Estimates for ideal, clean interfaces

Im-3m Na(110)/Pm-3n V3Sb(111) stack / estimated r2SCAN+rVV10 / work of separation 1.16 J m-2
P6322 Ni3N(0001)/P63/mmc Zn(10-10) stack / estimated r2SCAN+rVV10 / work of separation 3.8 J m-2
F-43m GaP(111)A on P-3m1 BaMg2P2(0001) / estimated r2SCAN+rVV10 / work of separation 1.15 J m-2
Im-3m Ra(110)/Fd-3m ZrMo2(100) stack / estimated r2SCAN+rVV10 / work of separation 1.75 J m-2
P4bm Ba2TiSi2O8(100)/P42/mnm GeO2(101) stack / estimated r2SCAN+rVV10 / work of separation 1.15 J m-2
P6422 TaSi2(0001)/R-3m KYS2(0001) stack / estimated r2SCAN+rVV10 (remark: this method failed a lab check: work of separation) / work of separation 0.28 J m-2
P6/mmm YGa2(10-11) on Im-3m Ta(110) / estimated r2SCAN+rVV10 / work of separation 3.39 J m-2
Pm-3m HoRh(111) on Pm-3m RuAl(110) / estimated r2SCAN+rVV10 / work of separation 3.52 J m-2
Fd-3m YIr2(110)/Fm-3m CaF2(110) stack / estimated r2SCAN+rVV10 (remark: this method failed a lab check: work of separation) / work of separation 1.16 J m-2
P4/nmm TaMoN(001)/Cmcm ZrSi(001) stack / estimated r2SCAN+rVV10 / work of separation 1.77 J m-2
P6/mmm LaZn5(0001)/P-62m Pd2Si(11-21) stack / estimated r2SCAN+rVV10 / work of separation 2.82 J m-2
Fd-3m C(100)/Fm-3m KI(100) stack / estimated r2SCAN+rVV10 / work of separation 0.6 J m-2
I41md TaAs(103)/I4/mcm AgAuF4(112) stack / estimated r2SCAN+rVV10 (remark: this method failed a lab check: work of separation) / work of separation 1.95 J m-2
Pm-3m NiAl(110)/Aea2 Si2CN4(100) stack / estimated r2SCAN+rVV10 (remark: this method failed a lab check: work of separation) / work of separation 1.27 J m-2
P4/mmm CoPt(101)/Pnma SrV2O6(100) stack / estimated r2SCAN+rVV10 (remark: this method failed a lab check: work of separation) / work of separation 0.54 J m-2
P63/m Nb3Se4(10-10)/P63mc CdS(11-20) stack / estimated r2SCAN+rVV10 (remark: this method failed a lab check: work of separation) / work of separation 0.81 J m-2
R-3m Sb(01-15) on P6222 TaGe2(0001) / estimated r2SCAN+rVV10 / work of separation 1.28 J m-2
P63/mmc Cd(10-10)/R-3m RbLuO2(10-14) stack / estimated r2SCAN+rVV10 (remark: this method failed a lab check: work of separation) / work of separation 0.61 J m-2
I4/mcm CuAl2(110)/Pm-3m Pd3Sn(111) stack / estimated r2SCAN+rVV10 / work of separation 3.11 J m-2
Pa-3 PdAs2(110)/C2/c Ta6S(100) stack / estimated r2SCAN+rVV10 / work of separation 2.84 J m-2
P-3m1 TiS2(0001)/Pbca PdS2(001) stack / estimated r2SCAN+rVV10 / work of separation 0.32 J m-2
P42/mnm MgF2(101)/I-42d AgGaSe2(101) stack / estimated r2SCAN+rVV10 / work of separation 0.28 J m-2
Fm-3m ScB12(110) on Pm-3m VIr3(110) / estimated r2SCAN+rVV10 / work of separation 5.12 J m-2
P6422 TaSi2(0001)/R-3m Ti5Al2C3(0001) stack / estimated r2SCAN+rVV10 / work of separation 4.77 J m-2